Properties predicted by machine learning for real and hypothetical materials:

Compound  Symmetry  System  Functional  Remark  Result
interface of GaAs1−xPx (x = 0.1875) with Al0.375Ga0.625As0.8125Sb0.1875 on GaAs(001)  -  -  ML-HSE06 with spin–orbit coupling  this method failed a lab check  valence band offset ΔEv (positive if lower in Al0.375Ga0.625As0.8125Sb0.1875) -0.18 eV
crystalline RuLa on amorphous Al2O3  -  -  ML-r2SCAN meta-GGA  a learned potential made the glass  ideal work of separation with unrelaxed surfaces 2.92 J/m²
hexagonal Re(0001)/rhombohedral TeO3(01-12)  -  -  ML-r²SCAN+rVV10  this method failed a lab check  work of separation (WoS) 4.95 J/m²
Fm-3m PrN(100) on Pa-3 SrN2O6(100), fit 2  -  -  ML-r²SCAN+rVV10 with HSE06 band edges  4f levels left out  valence band offset ΔEv (positive if lower in SrN2O6) 5.01 eV
Fe85Si8B7 glass  -  -  ML-r2SCAN meta-GGA  a learned potential made the glass; the modulus is about 15% above a fully relaxed glass's  Young's modulus (Y) 154 GPa
monolayer HfSe2 on Mg(0001)  -  -  ML-r²SCAN+rVV10 with HSE06 band edges  this method failed a lab check  n-type Schottky barrier height 0.19 eV
interface of In0.5Al0.125Ga0.375As with InxAl1−xP (x = 0.75) on AlP0.5625Sb0.4375(001)  -  -  ML-HSE06 with spin–orbit coupling  this method failed a lab check  valence band offset ΔEv (positive if lower in In0.75Al0.25P) 0.58 eV
double-layer NiS2  -  -  ML-r²SCAN+rVV10  this method failed a lab check  reversible work of separation per unit interface area 0.448 J/m²
SnO2-In2O3-HfO2-TeO2 glass (9.9 mol% In2O3, 8.8 mol% HfO2 and 7.7 mol% TeO2, balance SnO2)  -  -  ML-r²SCAN+rVV10  a learned potential made the glass  mass density 6.77 g/cm³
1L-SnSe supported on Al(111)  -  -  ML-r²SCAN+rVV10  -  work of separation without relaxation 0.61 J/m²
hexagonal ScB2(10-11)/tetragonal Pb2ZrTiO6(110) [perovskite (100)]  -  -  ML-r²SCAN+rVV10  this method failed a lab check  work of separation (WoS) 2.10 J/m²
ZrOs/Ga2AsSb(110) Schottky contact  -  -  ML-r2SCAN meta-GGA  -  interfacial energy 0.51 J/m²
rhodium calcium oxide Rh2Ca2O5  Pcc2  -  ML-r²SCAN+rVV10  -  ΔHf -2.01 eV per atom
CoPt2Al2  I4/mmm  (001) surface  an ML model of the study of adsorption in HSE06+D4 (starting from r²SCAN's structures)  -  adsorption energy E_ads of CO calculated using HSE06 with the D4 dispersion correction -1.12 eV
silver gallium sulfide AgGa5S8  F-43m  N_S  ML-r²SCAN+rVV10 with HSE06 band edges  further charges may be stable  acceptor ionization energy (0/1-) 0.26 eV
Zr75Sc19Ge6 glass  -  -  ML-r²SCAN with HSE06's shift  a learned potential made the glass; this method failed a lab check  estimated Tauc gap 2.55 eV
B56N24Al20 glass (mass density 2.272 g cm⁻³)  -  -  ML-r²SCAN+rVV10  a learned potential made the glass  Young's modulus (Y) 211 GPa
manganese zirconium oxide MnZr7O16  P1  -  ML-r2SCAN meta-GGA  -  total (electronic + ionic) dielectric constant 23.1
Ca9Cr3Si2O13  P2_1/c  -  ML-r2SCAN meta-GGA  -  modulus of rigidity (G) 67 GPa
cubic Na2S(111)/tetragonal SrCu2O2(100)  -  -  ML-r²SCAN+rVV10  this method failed a lab check  work of separation (WoS) 0.83 J/m²
La0.59Al0.41O1.5 glass  -  -  ML-r²SCAN with HSE06's shift  a learned potential made the glass; this method failed a lab check  estimated Tauc gap 5.47 eV
H47N32Zr21 glass (mass density 3.070 g cm⁻³)  -  -  ML-r²SCAN+rVV10  a learned potential made the glass  Young's modulus (Y) 317 GPa
amorphous Al54Si37Y9 oxide  -  -  ML-r²SCAN+rVV10  a learned potential made the glass  formation energy per atom -3.17 eV per atom
C2/m CuAl(10-1) on Fm-3m NaI(110)  -  -  ML-r²SCAN+rVV10  this method failed a lab check  work of separation (WoS) 0.51 J/m²